Crystal & Space group & System & Theory & Remark & Result \\
\hline
monoclinic La3BeScO7 & #10 & - & an ML model of a calculation of effective masses (r2SCAN on HSE06's structure, without spin-orbit coupling) & - & avg. m$_{h}$* 2.67 m₀ \\
MgBe3Al4S10 & P21 & - & ML-r2SCAN+rVV10 & - & valence-band hole effective mass 2.04 m₀ \\
(110)-oriented intermetallic PdNi$_{4}$Ag surface & #216 & - & ML-DFT-r2SCAN & - & work function φ 4.46 eV \\
silver indium selenide (AgIn$_{3}$Se$_{5}$) & #198 & - & ML-r2SCAN+rVV10 & - & elastic shear modulus 14.2 GPa \\
Pm-3m ZrRu(110) on Ia-3 Sc2O3(110) & - & - & ML-r2SCAN+rVV10 & this method failed a lab check & separation work 1.78 J/m² \\
amorphous SiO2/HfO2 with an oxide layer of 50% Se and 50% Th & - & - & ML-DFT-r2SCAN & a learned potential made the glass; this method failed a lab check; the HfO2 is largely crystalline & ΔV$_{th}$ -0.577 V \\
SnGe & Pmma & (102) surface & ML-DFT-r2SCAN & - & γ$_{surf}$ 0.81 J/m² \\
film of BeS(110) (F-43m) on Zn$_{2}$SiO$_{4}$(11-20) (R-3) & - & - & ML-r2SCAN+rVV10 & this method failed a lab check & separation work 1.02 J/m² \\